Approximate values: calculated results with some random noise added.

System: the Sb-for-Ge substitution at plane 4, site 3 (1 Ge + 3 Si coordination) in a-Ti$_{0.50}$(Si,Ge)0.50-on-Si$_{0.5}$Ge$_{0.5}$ contact sample 6; functional: approximate r²SCAN (VASP, relaxed, spin orbit: False); segregation energy from the bulk: -0.54 eV.
Property: migration barrier (along [1 0 0]); system: Cu migration by the interstitial mechanism in HfZrO4 (Pc, ordered ferroelectric, charge +1); approximate DFT-r2SCAN value: about 1.23 eV.
For B on N's site next to a vacancy of N in h-BN (P63/mmc) (remark: B_N–v_N(-2) has rearranged away from the named sites; B_N–v_N(-3) has rearranged away from the named sites; B_N–v_N(-3) may not be converged; at or just beyond a band edge in HSE06), the transition level above valence band (-2/-3) at the approximate DFT-HSE06 level of theory is 6.08 eV.
Approximate r²SCAN+rVV10 unrelaxed work of separation for monolayer WS2 on VS2: 0.79 J/m².
Approximate DFT-r2SCAN predicts the free energy of segregation to grain boundaries for Pt alloyed with La (T = 900 K) to be -1.52 eV.
In the case of zinc-vacancy-assisted migration of zinc-site beryllium in ZnO (charge state -2), the migration barrier (in all three dimensions) from approximate DFT-HSE06 is 1.5 eV.
With exchange and correlation described by approximate r²SCAN (VASP, unrelaxed, k points: 4), the segregation energy from the bulk for phosphorus replacing silicon at site 3 (surrounded by 2 Ni and 2 Si) in atomic plane 1 of sample 2 of an amorphous Ni$_{0.50}$Si$_{0.50}$ contact on silicon is -0.76 eV.
Method: approximate DFT-r2SCAN; property: energy relative to the main interface site (in place of Ga, in the second atomic layer of GaAs); structure: Al- or Ga-site Fe at the AlAs-on-GaAs(001) interface (1.56×10¹⁴ cm⁻²); value: about 0.0 eV.
The approximate DFT-r2SCAN number for the migration barrier (in all three dimensions) of S migration by the interstitial mechanism in Al2O3 (R-3c, corundum, charge +2) is 2.69 eV.
Within approximate PBE0, the transition level above valence band (+3/+1) for lanthanum incorporated on the hafnium sublattice neighboring sulfur incorporated on the oxygen sublattice (La$_{Hf}$–S$_{O}$) in baddeleyite-type HfO$_2$ (remark: the host may rearrange around La_Hf–S_O(+3); a level of La_Hf–S_O may be missing) comes to 2.0 eV.
With exchange and correlation described by approximate DFT-HSE06, the transition level above valence band (-2/-3) for beryllium incorporated on the aluminum sublattice neighboring a vacant aluminum site (Be$_{Al}$–Va$_{Al}$) in AlAs (remark: Be_Al–v_Al can rearrange into a lower defect) is 1.2 eV.
Density functional theory with approximate DFT-r2SCAN puts the transition level above valence band (-1/-2) for oxygen incorporated on the arsenic sublattice neighboring a vacant aluminum site (O$_{As}$–Va$_{Al}$) in AlAs at 0.96 eV.
The approximate DFT-HSE06 result for the energy relative to the main interface site (in place of Ge, in the interior of Si0.5Ge0.5) of Sb in place of Ge or Si at the interface of Si0.5Ge0.5 on Si(001) (1.69×10¹⁴ per cm²) (remark: the alloy is an ordered stand-in) is 0.0 eV.
Estimated upper bound on the migration barrier (in all three dimensions) for H migration by the interstitial mechanism in La2O3 (P-3m1, hexagonal, charge -1) (approximate DFT-r2SCAN): 1.86 eV.
Evaluating the hole barrier from the lower sheet into the upper for a W$_{0.75}$Mo$_{0.25}$Te$_2$/gallium selenide heterobilayer (remark: this method failed a lab check: barrier for holes) with approximate r²SCAN+rVV10 with HSE06 band edges gives -1.31 eV.
The segregation energy (from the interior of Al0.5Ga0.5As) that approximate DFT-r2SCAN assigns to P replacing As at the interface between Al$_{0.5}$Ga$_{0.5}$As and the GaAs(001) substrate (1.56×10¹⁴ cm⁻²) is 0.0 eV.
At the approximate DFT-r2SCAN level, the segregation energy at the deepest site for Ru alloyed with Ni (T = 700 K) is -0.50 eV.
For the vacancy formation energy for molybdenum-vacancy-assisted migration of molybdenum-site germanium in Mo, the approximate DFT-r2SCAN value is 3.20 eV.
